# Values estimated by a neural network for possibly hypothetical materials (not calculations)

With ML-r²SCAN+rVV10, we obtain for ThGe(100)/CaMg2Sb2(0001) (remark: this method failed a lab check) an interface separation energy of 1.07 J/m².
Calculations on Sn3AlTa16As4C8 (#99) with ML-r2SCAN yield a shear modulus of 82 GPa.
Calculations on In2P2S6 (Pc) with ML-r²SCAN+rVV10 (remark: without LO-TO splitting) yield a highest phonon wavenumber at q = 0 (without LO–TO splitting) of 585 1/cm.
Calculations on a-HfO2–SiO2–PbO (84 mol% HfO2, 13 mol% SiO2, 3 mol% PbO) with ML-r2SCAN (remark: a learned potential made the glass) yield a dielectric constant κ (static) of 16.7.
Calculations on the amorphous Al0.8Ba0.2O0.85N0.37/4H-SiC interface with ML-r²SCAN with hybrid band edges (remark: a learned potential made the glass; this method failed a lab check) yield a conduction band offset ΔE_c (positive if lower in 4H-SiC) of 0.59 eV.
With ML-r²SCAN+rVV10, we obtain for 1L-WSe2 supported on Y(0001) a rigid work of separation of 1.82 J/m².
Calculations on FrBrF6 (#148) with ML-r2SCAN yield a m_e* of 7.5 m0.
Calculations on a-Li2O–SrO (40.8 mol% Li2O, 59.2 mol% SrO) with ML-r²SCAN with HSE06's shift (remark: a learned potential made the glass; this method failed a lab check) yield a predicted Tauc-plot optical bandgap of 4.18 eV.